Surrogate-model predictions

TaC(100) on top of PrHg(110)
functional: ML-estimated r²SCAN+rVV10
work of separation per unit area: 1.83 J/m^2

RbBr(110) on top of cubic C(110)
functional: ML-estimated r²SCAN+rVV10
work of separation per unit area: 0.33 J/m^2

MoP2(111) on top of TiS3(001)
functional: ML-estimated r²SCAN+rVV10
remark: this method failed a lab check: work of separation
work of separation per unit area: 0.45 J/m^2

P-3m1 Co2AlSi2(0001) on P42/mnm FeF2(001)
functional: ML-estimated r²SCAN+rVV10
remark: this method failed a lab check: work of separation
work of separation per unit area: 1.39 J/m^2

Ta4N5(100) on top of ScVO4(100)
functional: ML-estimated r²SCAN+rVV10
remark: this method failed a lab check: work of separation
work of separation per unit area: 2.12 J/m^2

MoSi2(110) on top of α-W(110)
functional: ML-estimated r²SCAN+rVV10
work of separation per unit area: 5.09 J/m^2

Cu(110) on top of Hf2Te(001)
functional: ML-estimated r²SCAN+rVV10
work of separation per unit area: 1.85 J/m^2

Pm-3m FeNi3(111) on Pm-3m VTc(111)
functional: ML-estimated r²SCAN+rVV10
work of separation per unit area: 4.63 J/m^2

BaO2(001) on top of CuAlTe2(001)
functional: ML-estimated r²SCAN+rVV10
work of separation per unit area: 0.48 J/m^2

BeTe(111)B on top of Li2CeP2(0001)
functional: ML-estimated r²SCAN+rVV10
work of separation per unit area: 0.91 J/m^2

P6/mmm NbB2(10-11) on Cmcm ScSi(111)
functional: ML-estimated r²SCAN+rVV10
work of separation per unit area: 2.79 J/m^2

Al(100) on top of BaSiF6(11-20)
functional: ML-estimated r²SCAN+rVV10
remark: this method failed a lab check: work of separation
work of separation per unit area: 0.23 J/m^2